Estimated by a model fitted to DFT

We ran ML-r2SCAN+rVV10 on I4/mmm SrGa4(101) on Pm-3m SrMg(100) and found that its interface separation energy is 1.88 J/m2.

When Pm-3m SmRh(110) on P63/mmc Re(10-11) is calculated with ML-r2SCAN+rVV10, the interface separation energy is 3.89 J/m2.

We ran ML-r2SCAN+rVV10 on Pm-3m ZrRh3(110) on Pm-3m TiRe(100) and found that its interface separation energy is 5.42 J/m2.

We ran ML-r2SCAN+rVV10 on Ba$_{3}$In$_{2}$O$_{6}$(001) [I4/mmm] on a ThS$_{2}$(100) [Pnma] substrate and found that its interface separation energy is 0.39 J/m2.